Provenance: each value below was estimated by a machine-learned model emulating the named method, and none was calculated or measured. Some random noise has been added.

System: Hf(0001) on ZrO2(210) (polar orthorhombic hafnia structure) with Cl at a dose of 3.4e14 cm^-2 where the two meet (remark: this method failed a lab check: a work of adhesion's change between two substrates); functional: surrogate r2SCAN+rVV10; relaxed film-substrate work of separation: about 1.3 J/m2.
[surrogate r2SCAN+rVV10] The impurity-modified work of separation for Pt(111)/GeO2(101) (rutile structure) with 0.15 ML of O between film and substrate (remark: this method failed a lab check: a work of adhesion's change between two substrates) is 1.3 J/m2.
With surrogate r2SCAN+rVV10, the relaxed separation work for a layer of Ag(111) on a substrate of ZrO2(001) (tetragonal zirconia structure) with O at a dose of 5.4e14 cm^-2 sandwiched between them (remark: this method failed a lab check: a work of adhesion's change between two substrates) is 1.6 J/m2.
Modelling the Nb(110)/SnO2(100) (rutile type) boundary decorated with 8.8e14 atoms/cm² of F (remark: this method failed a lab check: a work of adhesion's change between two substrates) with surrogate r2SCAN+rVV10, one finds that the relaxed separation work is 2.8 J/m2.
The surrogate r²SCAN relaxed adhesion energy (work per area to split the interface, minimized over which surface keeps the impurity) for Cd(0001) bonded to HfO2(110) (polar orthorhombic hafnia structure) with Zr at a dose of 1.2e15 cm^-2 in between (remark: not checked against measurements) is 2.36 J/m2.
For the Cu(111)/IrO2(101) (rutile type) junction incorporating O impurities at 2.0e14 cm⁻² (remark: not checked against measurements), the relaxed adhesion energy (work per area to split the interface, minimized over which surface keeps the impurity) expected from surrogate r²SCAN is 2.0 J/m2.
The work of separation (relaxed separated slabs minus the joined interface, per unit area, with the impurity on its preferred side) obtained with surrogate r2SCAN+rVV10 for Co(0001) on ScPO4(100) (zircon type) with S at 0.64 monolayer coverage between them (remark: this method failed a lab check: a work of adhesion's change between two substrates) is 0.51 J/m2.
Q: What is the surrogate r2SCAN+rVV10 film-substrate work of separation (including relaxation, with the impurity remaining on the surface where it is more stable) for the W(110)/Si-terminated CoSi(111) (FeSi type) interface with a sheet density of 1.3e15 C atoms per cm² (remark: this method has passed no lab check, and failed one on pairs that react)? A: about 2.7 J/m2.
Property: film-substrate work of separation (including relaxation, with the impurity remaining on the surface where it is more stable); system: a layer of Ce(111) on a substrate of MoB(110) (α-MoB type) with 1.1e15 atoms/cm² of O sandwiched between them (remark: this method has passed no lab check, and failed one on pairs that react); surrogate r2SCAN+rVV10 value: 2.0 J/m2.
The surrogate r2SCAN+rVV10 result for the relaxed separation work (lower of the values for leaving the impurity on the film or on the substrate) of the TiAl(101)/HfO2(101) (tetragonal zirconia structure) interface after the addition of 7.8e14 B atoms per square centimetre (remark: this method failed a lab check: a work of adhesion's change between two substrates) is 1.6 J/m2.
Method: surrogate r2SCAN+rVV10; property: separation energy per unit area (after relaxation, impurity kept on the side that minimizes the energy); structure: Au(001) bonded to W2C(101) (ζ-Fe2N type) with 5.9 atoms/nm² of N in between (remark: this method has passed no lab check, and failed one on pairs that react); value: about 1.36 J/m2.
When a film of Rh(001) on CaF2(111) (fluorite type) with Si at 0.33 monolayer coverage at the interface (remark: this method failed a lab check: a work of adhesion's change between two substrates) is treated with surrogate r2SCAN+rVV10, the impurity-modified work of separation is 0.64 J/m2.
The surrogate r2SCAN+rVV10 prediction for the relaxed separation work of Ag(111) on Hf-terminated HfB2(0001) (aluminium diboride type) with an amount of Cl equivalent to 2/3 ML trapped beneath the film (remark: this method has passed no lab check, and failed one on pairs that react) is 0.4 J/m2.
Within surrogate r2SCAN+rVV10, the relaxed film-substrate work of separation for the Nb(110)/Mo2C(111) (ζ-Fe2N type) interface after the addition of F at a dose of 1.1e15 cm^-2 (remark: this method has passed no lab check, and failed one on pairs that react) comes to 1.0 J/m2.
Within the surrogate r2SCAN+rVV10 approximation, the relaxed separation energy per unit area for Ta(110) in contact with Ti5Si3(10-10) (Mn5Si3 type) across an interface containing S at an areal density of 5.3 nm^-2 (remark: this method has passed no lab check, and failed one on pairs that react) takes the value 2.5 J/m2.
Next is the W(110)/MgO(001) (rock salt type) stack with 1.4e15 Cl atoms per square centimetre between the layers (remark: not checked against measurements), where surrogate r²SCAN puts the relaxed interfacial work of separation at 0.5 J/m2.
In this work, the relaxed work of separation (impurity left on the energetically preferred surface) for the TiN(001)/Ta2C(01-11) (anti-CdI2 type) junction incorporating C at a coverage of 1/4 ML (remark: not checked against measurements) at the surrogate r²SCAN level is about 1.4 J/m2.
